Surrogate-model predictions

When a film of Al$_{4}$C$_{3}$(0001) on Rb$_{2}$PtC$_{2}$(10$\bar{1}$0) is calculated with estimated r2SCAN+rVV10, the interfacial work of separation is 0.3 J/m^2.
When a film of Ru$_{2}$Si(001) on ZnCN$_{2}$(110) is calculated with estimated r2SCAN+rVV10 (remark: this method failed a lab check: work of separation), the interfacial work of separation is 1.1 J/m^2.